Calculated results with some random noise added

| compound | space group | system | theory | result |
|---|---|---|---|---|
| 4H-SiC | P63mc | Mg_Si-H_i complex | approximate HSE06 | binding energy associated with Mg_Si(-1) + H_i(+1) → Mg_Si–H_i(0) 1.71 eV |
| wurtzite GaN | - | C on N's site next to C on N's site | approximate HSE06 | energy gain upon C_N(-1) + C_N(0) → C_N–C_N(-1) 0.2 eV |